These calculated values have been blurred a little, so none is exact

At the approximate HSE06 level, interstitial fluorine beside substitutional tin on the indium sublattice in bixbyite In2O3 (space group Ia-3) (remark: F_i can rearrange into a lower defect) shows a binding energy of the 0 complex of 0.68 eV. At the approximate HSE06 level, the In_Si-Ni_i pair in c-Si shows a depth of the +1/0 level below the CBM of 1.2 eV. At the approximate HSE06 level, Mg_Hf–V_Hf pair carrying total charge -6 in monoclinic HfO2 (remark: The guest and the vacancy have formal charges of one sign, so they may repel, and be kept together only by the definition) shows a diffusion barrier (along [0 0 1]) of 2.27 eV. At the approximate HSE06 level, the 1NN complex of a single N atom replacing O with the Zn-on-Ga substitution in InGaZnO4 (space group P2/m) (an ordered alloy) (remark: the host may rearrange around N_O–Zn_Ga(+2)) shows a transition level above valence band (+2/-1) of 1.65 eV. According to approximate HSE06, a complex of a Sc_Hf substitution and strontium at a hafnium site in HfZrO4 (space group Pc) (an ordered alloy) (remark: the host may rearrange around Sc_Hf–Sr_Hf(+1); the host may rearrange around Sr_Hf(+1)) has a binding energy (positive if they attract) (Sc_Hf(0) + Sr_Hf(+1) → Sc_Hf–Sr_Hf(+1)) of 0.97 eV. According to approximate HSE06, substitutional Al on the Zr site adjacent to C on the O sublattice in monoclinic ZrO2 (space group P21/c) (remark: the host may rearrange around C_O(+4)) has an energy released by the reaction Al_Zr(-1) + C_O(+4) → Al_Zr–C_O(+3) of 3.49 eV. According to approximate HSE06, one O atom in an interstitial position directly beside P substituting for Si in α-quartz SiO2 has a binding energy of the neutral pair of 4.21 eV. According to approximate HSE06, a complex of a Ca vacancy and a H atom at an interstitial site in CaF2 (space group Fm-3m) (remark: v_Ca–H_i(-3) may not be converged) has a complex binding energy for total charge -3 of -0.65 eV. At the approximate r2SCAN level, Ru in interstitial configuration, q = +1 in Si2N2O (space group Cmc21) (orthorhombic, unpaired electrons: 3) shows an energy barrier for diffusion (excluding formation) (along [0 0 1]) of 0.46 eV. At the approximate r2SCAN level, substitutional Co on the W sublattice diffusing with a W vacancy in bcc W shows a rate-limiting migration barrier (in all three dimensions) of 2.18 eV. At the approximate HSE06 level, a nearest-neighbor pair of nitrogen substituting for oxygen and lanthanum substituting for hafnium in zircon-type HfSiO4 shows a 0/-1 ionization level above the VBM of 2.35 eV. According to approximate HSE06, the interstitial Sn atom, q = 0 in InP (space group F-43m) (zinc-blende) has a migration barrier (in all three dimensions) of 0.74 eV. At the approximate HSE06 level, a complex of S in place of one N atom and a vacant B site in c-BN shows a -1/-2 thermodynamic level below the CBM of 2.67 eV. At the approximate HSE06 level, an In atom occupying a Ga site beside a C atom occupying an O site in β-Ga2O3 shows a binding energy (positive if they attract) (C_O(-1) + In_Ga(0) → C_O–In_Ga(-1)) of -0.52 eV. According to approximate r2SCAN, Ta_Ir bound to a nearest-neighbour Ir vacancy in fcc Ir has a hopping barrier for long-range diffusion (in all three dimensions) of 2.36 eV. At the approximate HSE06 level, the nearest-neighbour pair of an extra H atom between lattice sites and N at a site normally held by O in hexagonal La2O3 shows a binding energy (positive if they attract) (N_O(-1) + H_i(+1) → N_O–H_i(0)) of 1.61 eV. At the approximate HSE06 level, S on N's site next to a vacancy of N in wurtzite AlN (space group P63mc) shows a +2/+1 charge-state transition energy above the VBM of 3.12 eV. At the approximate r2SCAN level, mobile interstitial In, q = +1 in YOF (space group R-3m) (rhombohedral) shows an activation energy for migration (within the (0 0 1) plane) of 1.28 eV. At the approximate r2SCAN level, vacancy-assisted Ti on Mo sites (with V_Mo) in Mo (space group Im-3m) (bcc) shows a migration barrier (in all three dimensions) of 1.53 eV. At the approximate HSE06 level, the first-neighbour pair formed by the F-on-O substitution and the Hf-on-Al substitution in α-Al2O3 shows a 0/-1 thermodynamic level (from VBM) of 6.8 eV. According to approximate HSE06, the Be_Ga-H_i complex in zinc-blende GaAs has a binding energy (positive if they attract) (Be_Ga(-1) + H_i(+1) → Be_Ga–H_i(0)) of 1.25 eV. According to approximate HSE06, Cu substituting for Zn next to the O vacancy in wurtzite ZnO (space group P63mc) has a thermodynamic charge transition level (+1/-1) from the valence band of 2.23 eV. According to approximate HSE06, Nb occupying one Mo site adjacent to C substituting for S in 2H-MoS2 (space group P63/mmc) has a binding energy (positive if they attract) (C_S(0) + Nb_Mo(-1) → C_S–Nb_Mo(-1)) of -0.02 eV. According to approximate HSE06, the V_Si defect adjacent to Al at a site normally held by Si in 4H-SiC (space group P63mc) (remark: Al_Si–v_Si(-4) may not be converged; Al_Si–v_Si can rearrange into a lower defect) has a E(-3/-4) − E_VBM of 3.28 eV. According to approximate HSE06, a single Mg atom replacing C and Al on the C sublattice side by side in cubic diamond (C) has a binding energy (attraction positive) for Al_C(-1) + Mg_C(+1) → Al_C–Mg_C(0) of 3.9 eV. According to approximate r2SCAN, Sn_Sc–V_Sc pair carrying total charge -2 in Sc2O3 (bixbyite) has an activation energy for migration (in all three dimensions) of 3.25 eV. According to approximate r2SCAN, the interstitial C atom [-2] in ZrSiO4 (zircon-type) has a migration barrier (along [1 0 0]) of 1.76 eV. According to approximate r2SCAN, vacancy-mediated Ge_Ga (V_Ga partner) in the -2 charge state in GaP (zinc-blende) has a hopping barrier for long-range diffusion (in all three dimensions) of 2.18 eV. According to approximate HSE06, Al on Si's site next to interstitial H in β-Si3N4 has a binding energy (positive if they attract) (between neutral defects) of 4.26 eV. According to approximate HSE06, F occupying one O site directly beside one Sc atom in place of a host Ti atom in tetragonal SrTiO3 (remark: sensitive to the host's soft mode; the perfect host can distort, which the reference lacks) has a reaction energy gain for F_O(+1) + Sc_Ti(-1) → F_O–Sc_Ti(0) of 0.16 eV. According to approximate HSE06, interstitial Co atoms carrying total charge +3 in rutile TiO2 (remark: 1 of the search's elastic bands or relaxations gave no result, which could hide a lower path; The test that the top is a first-order saddle didn't settle; At the highest saddle the closed shell isn't the lowest electronic state; If the spin changes on the way, to 2 unpaired electrons, the barrier in r2SCAN could be as low as 1.09 eV; If the spin changes on the way, to 2 unpaired electrons, the barrier in HSE06 could be as low as 0.88 eV; If the spin changes on the way, to 4 unpaired electrons, the barrier in r2SCAN in the smaller cell could be as low as 1.37 eV) has a migration enthalpy (along [0 0 1]) of 1.94 eV.